Rough figures, taken from calculations and perturbed at random.

Method: approximate DFT (r2SCAN); property: ΔE_seg per defect; structure: a Σ5(210) grain boundary in Mo with C in hole 3; value: -2.97 eV.
Checked the approximate hybrid DFT (HSE06) metastable charge-state transition level (2-/-) under the CBM for a pair made of N incorporated on the O sublattice and Mg incorporated on the Hf sublattice in ordered Hf₀.₅Zr₀.₅O₂ (Pc, atomically ordered alloy) and got 3.14 eV.
The binding energy E_b (Hf_Si⁰ + Fᵢ⁰ -> (Hf_Si-Fᵢ)⁰, positive if bound) obtained with approximate PBE0 for a pair made of an interstitial F atom and Hf incorporated on the Si sublattice in α-quartz SiO₂ (P3₂21) (remark: the host may rearrange around Hf_Si–F_i(0); Hf_Si–F_i can rearrange into a lower defect; F_i can rearrange into a lower defect) is 0.93 eV.
Checked the approximate hybrid DFT (HSE06) segregation energy relative to bulk germanium for Si_Ge at the GaAs/Ge(001) heterointerface (sheet concentration of 1.55×10¹⁴ atoms/cm²) and got about 0.0 eV.
Approximate DFT (r2SCAN) | a pair made of La incorporated on the Zr sublattice and F incorporated on the O sublattice in zircon-type ZrSiO₄ | energy of the lowest-lying structure found with net charge 0 and pair distance 4.91 Å, referenced to the closest pair | about 0.38 eV
Q: What is the approximate DFT (r2SCAN) unrelaxed W_sep for the Al₂O₃/crystalline W₃TaC₄ interface, interfacial oxygen 7 nm⁻² (remark: a learned potential made the glass)? A: 1.9 J/m2.
